# Surrogate-model predictions for real and hypothetical materials

We ran ML-r²SCAN on Hf2InCo2 (P4/mbm, tetragonal) and found that its bulk modulus is 136 GPa.
When Y5BiAs4 (I4/mmm, tetragonal) is calculated with ML-r2SCAN+rVV10, the spin-orbit-corrected cohesive energy E_coh is 5.23 eV/atom.